Machine-learning estimates, not calculations

estimated HSE gives Al on Zn's site next to Ti on Zn's site in ZnTe (F-43m) a pairing energy for EF at midgap (isolated defects minus complex) of 0.15 eV.